Surrogate-model predictions for possibly hypothetical materials (not first-principles results).

[ML-r2SCAN+rVV10] amorphous Si48Zr22Ge21Ba9 oxide (remark: a learned potential made the glass): formation energy per atom (E_form) = -2.88 eV per atom
[ML-r2SCAN+rVV10] amorphous Ge42Sb15Si10As33 (remark: a learned potential made the glass): formation energy per atom (E_form) = 0.11 eV per atom
[ML-r²SCAN] amorphous Mo42Co26B22Sn10 (remark: a learned potential made the glass): formation energy per atom (E_form) = 0.11 eV per atom
[ML-r2SCAN+rVV10] amorphous Ta59Nb34W7 oxide (remark: a learned potential made the glass): formation energy per atom (E_form) = -2.90 eV per atom
[ML-r²SCAN] amorphous iron-zirconium-niobium-phosphorus alloy (55 at.% Fe, 13 at.% Zr, 4 at.% Nb and 28 at.% P) (remark: a learned potential made the glass): formation energy per atom (E_form) = -0.39 eV per atom
[ML-r²SCAN] amorphous Mo82W18 (remark: a learned potential made the glass): formation energy per atom (E_form) = 0.36 eV per atom
[ML-r2SCAN+rVV10] amorphous Ta60La32Si8 oxide (remark: a learned potential made the glass): formation energy per atom (E_form) = -3.29 eV per atom
[ML-r2SCAN+rVV10] a-Y28.3Zr5.2B3.6Al3.2O52.5N7.2 (remark: a learned potential made the glass): formation energy per atom (E_form) = -3.41 eV per atom
[ML-r2SCAN+rVV10] a-Si40.4Zr1.7O5.2N52.7 (remark: a learned potential made the glass): formation energy per atom (E_form) = -1.24 eV per atom
[ML-r2SCAN+rVV10] amorphous Si36Zr22N42 at 2.064 g/cm³ (remark: a learned potential made the glass): formation energy per atom (E_form) = -1.16 eV per atom
[ML-r2SCAN+rVV10] a-Ge14.5Zn9.8Ga7.2W4.7O63.8 (remark: a learned potential made the glass): formation energy per atom (E_form) = -1.83 eV per atom
[ML-r2SCAN+rVV10] a-Sn13.4Hf12.7Ge5.5Zn2.7O65.8 (remark: a learned potential made the glass): formation energy per atom (E_form) = -2.45 eV per atom
[ML-r2SCAN+rVV10] a-Te17Zr7.7Nb7.4O67.9 (remark: a learned potential made the glass): formation energy per atom (E_form) = -2.14 eV per atom
[ML-r²SCAN] amorphous molybdenum-titanium-silicon-nitrogen (67 at.% Mo, 18 at.% Ti, 10 at.% Si and 5 at.% N) (remark: a learned potential made the glass): formation energy per atom (E_form) = -0.02 eV per atom
[ML-r2SCAN+rVV10] amorphous P57Mg43 oxide (remark: a learned potential made the glass): formation energy per atom (E_form) = -2.69 eV per atom
[ML-r2SCAN+rVV10] amorphous aluminum-tellurium (66 at.% Al and 34 at.% Te) (remark: a learned potential made the glass): formation energy per atom (E_form) = -0.15 eV per atom
[ML-r2SCAN+rVV10] amorphous germanium-nitrogen-tellurium (27 at.% Ge, 24 at.% N and 49 at.% Te) (remark: a learned potential made the glass): formation energy per atom (E_form) = -0.02 eV per atom
[ML-r2SCAN+rVV10] a-Si24.5B10.2Ti3O46.1N16.2 (remark: a learned potential made the glass): formation energy per atom (E_form) = -2.33 eV per atom
[ML-r²SCAN] amorphous calcium-tantalum-magnesium alloy (76 at.% Ca, 14 at.% Ta and 10 at.% Mg) (remark: a learned potential made the glass): formation energy per atom (E_form) = 0.18 eV per atom
[ML-r2SCAN+rVV10] a-SiBN:H (7 at.% Si, 55 at.% B, 30 at.% N and 8 at.% H, 2.582 g/cc) (remark: a learned potential made the glass): formation energy per atom (E_form) = -0.44 eV per atom
[ML-r2SCAN+rVV10] a-B2C3 (2.777 g/cc) (remark: a learned potential made the glass): formation energy per atom (E_form) = 0.47 eV per atom
[ML-r2SCAN+rVV10] amorphous Ir46Pb43Al11 oxide (remark: a learned potential made the glass): formation energy per atom (E_form) = -1.51 eV per atom
[ML-r²SCAN] amorphous zirconium-tantalum-boron-nitrogen (51 at.% Zr, 13 at.% Ta, 4 at.% B and 32 at.% N) (remark: a learned potential made the glass): formation energy per atom (E_form) = -0.98 eV per atom
[ML-r2SCAN+rVV10] a-Zr26.2Nb6.1O67.7 (remark: a learned potential made the glass): formation energy per atom (E_form) = -3.49 eV per atom
[ML-r2SCAN+rVV10] a-Hf17.4Si8.1Ta6.8O67.8 (remark: a learned potential made the glass): formation energy per atom (E_form) = -3.35 eV per atom
[ML-r2SCAN+rVV10] amorphous germanium-selenium-sulfur (22 at.% Ge, 58 at.% Se and 20 at.% S) (remark: a learned potential made the glass): formation energy per atom (E_form) = -0.13 eV per atom
[ML-r2SCAN+rVV10] amorphous Si54Ba35Ta11 oxynitride with 13% N (remark: a learned potential made the glass): formation energy per atom (E_form) = -2.90 eV per atom
[ML-r²SCAN] amorphous cobalt-nickel-silicon-boron alloy (53 at.% Co, 19 at.% Ni, 9 at.% Si and 19 at.% B) (remark: a learned potential made the glass): formation energy per atom (E_form) = -0.06 eV per atom
[ML-r2SCAN+rVV10] amorphous Hf89Mo11 oxide (remark: a learned potential made the glass): formation energy per atom (E_form) = -3.53 eV per atom
[ML-r2SCAN+rVV10] a-Al34Ca7.5O58.5 (remark: a learned potential made the glass): formation energy per atom (E_form) = -3.27 eV per atom
[ML-r2SCAN+rVV10] a-Si21.5In6.6Ga4.7Zn3.6O63.6 (remark: a learned potential made the glass): formation energy per atom (E_form) = -2.52 eV per atom
[ML-r²SCAN] amorphous iron-lanthanum-zirconium alloy (61 at.% Fe, 22 at.% La and 17 at.% Zr) (remark: a learned potential made the glass): formation energy per atom (E_form) = 0.12 eV per atom